Approximate values from a learned model for possibly hypothetical materials (not first-principles results):

the diamond (111)–Ti2N interface was studied in ML-DFT (r2SCAN), where its interface energy equals 3.16 J/m².
Within ML-DFT (r2SCAN), Ba3Be3CuP6Pd17 (I4mm) is found to have a predicted band gap of 0.00 eV.
amorphous Sr52As48 oxide was studied in an ML model of a learned potential, where its density equals 4.19 g/cm³.
the ZrSe2 monolayer/TiN (100) interface was studied in ML-r2SCAN+rVV10 with HSE06 band edges (remark: this method failed a lab check), where its electron barrier equals 0.18 eV.
Ir (111) on a Ca-terminated CaSnO3 (010) substrate was studied in ML-r2SCAN+rVV10 (remark: this method failed a lab check), where its work of separation equals 1.13 J/m².
Ca2Au3Sb (Pmm2) was studied in ML-DFT (r2SCAN), where its phonon-limited resistivity at 300 K equals 29.4 μΩ cm.
C12H10ClN3O4 (P-1) was studied in ML-hybrid DFT (HSE06), where its electronic permittivity equals 3.03.
Within ML-HSE06 + SOC, the Al0.5Ga0.5As/Si0.5Ge0.5 heterojunction, pseudomorphic on Ge(001) (remark: this method failed a lab check) is found to have an electron barrier from the first layer into the second of -0.54 eV.
the Ge (100)–Tl interface was studied in ML-DFT (r2SCAN), where its interface energy equals 0.69 J/m².
Ba4AlMn3O12 (R-3m) was studied in ML-r2SCAN+U (remark: without LO-TO splitting), where its top optical phonon equals 735 cm-1.
Within ML-r2SCAN, from the Fermi surface, H3LiNi (Pm-3m) is found to have a mean plasma frequency of 6.39 eV.
Within ML-r2SCAN with HSE06 band edges, Zn-site Rh in SZn (P6_3mc) (remark: further charges may be stable) is found to have a transition level above valence band (+1/0) of 0.83 eV.
CaRu6Sb4 (P-6m2) was studied in ML-DFT (r2SCAN), where its bulk modulus equals 173 GPa.
the Sb2Te3 monolayer/Sb (01-12) interface was studied in ML-r2SCAN+rVV10, where its unrelaxed work of separation equals 0.37 J/m².
Nb2O7Sn2 (P-1) was studied in ML-r2SCAN+rVV10, where its bulk modulus equals 55 GPa.
Within ML-r2SCAN+D3, amorphous Si21Te65Se14 (remark: a learned potential made the glass) is found to have a formation energy of -0.03 eV/atom.
the GaSb (100)–TaN interface was studied in ML-DFT (r2SCAN), where its interface energy equals -0.31 J/m².
melt-quenched amorphous Co0.83W0.08B0.09 was studied in ML-DFT (r2SCAN) (remark: a learned potential made the glass; the modulus is about 15% above a fully relaxed glass's), where its Young's modulus equals 171 GPa.
As2CaCl20Xe4 (P-1) was studied in ML-r2SCAN+rVV10, where its hole mass equals 8.1 m_e.
amorphous Se63Al23Mg14 oxide was studied in ML-DFT (r2SCAN) (remark: a learned potential made the glass), where its static dielectric constant equals 7.6.
Within ML-HSE06 + SOC, the In0.875Al0.125As0.875Sb0.125/In0.8125Al0.1875As heterojunction, pseudomorphic on In0.9375Al0.0625As(001) (remark: this method failed a lab check) is found to have a hole barrier from the first layer into the second of 0.16 eV.
Within ML-HSE06 + SOC, the In0.125Al0.6875Ga0.1875P/Si0.875Sn0.125 heterojunction, pseudomorphic on GaAs(110) (remark: this method failed a lab check) is found to have an electron barrier from the first layer into the second of -0.25 eV.
Within ML-r2SCAN+rVV10, Tl(0001) on MoN-ended MoN(11−20) (δ-MoN structure) (remark: this method failed a lab check) is found to have a work of separation of 1.62 J/m².
Within ML-r2SCAN+rVV10 with HSE06 band edges, a film of Zr5Ge3 (10-10) on TlF3 (010) (remark: this method failed a lab check) is found to have an electron barrier of -0.64 eV.